Estimated by a model fitted to DFT

Compound & Functional & Remark & Interfacial work of separation [J m-2] \\
\hline
P63/mmc BaNiO3(10-10) on F-43m GaN(111)A & ML-estimated r2SCAN+rVV10 & - & 1.38 \\
CaCu5-type ThIr5(0001) with an α-Ti3SiC2(0001) overlayer & ML-estimated r2SCAN+rVV10 & - & 6.44 \\
rhombohedral NaHoS2(0001) with an orthorhombic Ni2Ge(001) overlayer & ML-estimated r2SCAN+rVV10 & this method failed a lab check: work of separation & 0.86 \\
cubic ScNiSb(110) with a CsCl-type HoHg(100) overlayer & ML-estimated r2SCAN+rVV10 & this method failed a lab check: work of separation & 2.44 \\
orthorhombic CrB(021) with a tetragonal MnGa(001) overlayer & ML-estimated r2SCAN+rVV10 & - & 5.94 \\
tetragonal ZnSnP2(100) with a pyrite CoS2(100) overlayer & ML-estimated r2SCAN+rVV10 & this method failed a lab check: work of separation & 0.96 \\
P-6m2 NbN(10-10) on Pnnm CaCl2(100) & ML-estimated r2SCAN+rVV10 & this method failed a lab check: work of separation & 0.19 \\
orthorhombic Ag2GeS3(010) with a cubic CeO2(111) overlayer & ML-estimated r2SCAN+rVV10 & - & 0.84 \\
hexagonal Li3P(0001) with a trigonal Ge2Sb2Te5(0001) overlayer & ML-estimated r2SCAN+rVV10 & - & 0.52 \\
Pt(111) on TiAl-ended Ti3AlN(111) (antiperovskite structure) & ML-estimated r2SCAN+rVV10 & this method has passed no lab check, and failed one on pairs that react & 5.85 \\
cubic AlAs(100) with a cubic LaSe(100) overlayer & ML-estimated r2SCAN+rVV10 & this method failed a lab check: work of separation & 1.17 \\
orthorhombic IrGe(001) with a tetragonal Pd4S(110) overlayer & ML-estimated r2SCAN+rVV10 & - & 3.45 \\
Fm-3m YH2(111) on Pm-3m HoMg(100) & ML-estimated r2SCAN+rVV10 & - & 1.52 \\
L12 HfIr3(100) with a rhombohedral Bi(0001) overlayer & ML-estimated r2SCAN+rVV10 & - & 2.76 \\
cubic K2O(111) with a cubic Si(111) overlayer & ML-estimated r2SCAN+rVV10 & - & 0.54 \\
orthorhombic La2TiO5(100) with a cubic LiBr(100) overlayer & ML-estimated r2SCAN+rVV10 & - & 0.98 \\